crystal  theory  remark  estimated band gap excluding tail states [eV]
amorphous Ge25As14Sb7Te29Se25  ML-r2SCAN+D3  a learned potential made the glass  1.19